# Values estimated by a neural network for known or invented materials

[ML-r2SCAN+rVV10 on a learned potential's paths] Zn2(TeO3)I2 (Pccn, #56), interstitial Zn (Zn_i) diffusion, ion charge: 2, path: the easiest: diffusion energy barrier = 0.59 eV
[ML-HSE06 on a learned potential's paths] La2Zr2Se7 (Fd-3m, #227), V_La migration, ion charge: 3, path: the easiest: diffusion energy barrier = 1.46 eV
[ML-HSE06 on a learned potential's paths] Al2O2(TeO3) (P-1, #2), V_O migration, ion charge: 2, path: the easiest: diffusion energy barrier = 0.95 eV
[ML-r2SCAN on a learned potential's paths] Hf3Zr3As4N4 (Cm, #8), V_N migration, ion charge: -3, path: the easiest: diffusion energy barrier = 2.02 eV
[ML-r2SCAN+rVV10 on a learned potential's paths] ordered BeTe0.75Se0.25 (P-43m, #215), interstitial Be (Be_i) diffusion, ion charge: 2, path: the easiest: diffusion energy barrier = 0.39 eV
[ML-r2SCAN on a learned potential's paths] Gd2S3 (R-3c, #167), interstitial Gd (Gd_i) diffusion, ion charge: 3, path: the easiest: diffusion energy barrier = 1.73 eV
[ML-HSE06 on a learned potential's paths] Na4SrCa2Ag2O12 (I4_1/a, #88), V_Sr migration, ion charge: 3, path: the easiest: diffusion energy barrier = 2.16 eV
[ML-HSE06 on a learned potential's paths] ZnSb4O9 (P2/c, #13), V_O migration, ion charge: -2, path: the easiest: diffusion energy barrier = 0.84 eV
[ML-HSE06 on a learned potential's paths] Ba4Zr3SnO12 (I4mm, #107), interstitial Ba (Ba_i) diffusion, ion charge: 2, path: the easiest: diffusion energy barrier = 0.40 eV
[ML-HSE06 on a learned potential's paths] Pd(CO3)2 (P2_1/c, #14), V_Pd migration, ion charge: 2, path: the easiest: diffusion energy barrier = 2.21 eV
[ML-r2SCAN on a learned potential's paths] Sc2NbWC3H (R-3m, #166), interstitial C (C_i) diffusion, path: the easiest: diffusion energy barrier = 0.94 eV
[ML-HSE06 on a learned potential's paths] GaTaO4 (Cm, #8), V_Ga migration, ion charge: 3, path: the easiest: diffusion energy barrier = 1.56 eV
[ML-r2SCAN+rVV10 on a learned potential's paths] SrSc3Se4 (P6_3/mmc, #194), V_Sr migration, path: the easiest: diffusion energy barrier = 1.02 eV
[ML-HSE06 on a learned potential's paths] AgSeO4 (P-1), O migration by the vacancy mechanism, charge: -2, path: the easiest: diffusion energy barrier = 0.69 eV
[ML-HSE06 on a learned potential's paths] Ca2V2O7 (Imma), Ca migration by the vacancy mechanism, charge: 2, path: the easiest: diffusion energy barrier = 1.26 eV
[ML-r2SCAN on a learned potential's paths] YScPdCu (F-43m), Sc migration by the interstitial mechanism, path: the easiest: diffusion energy barrier = 0.44 eV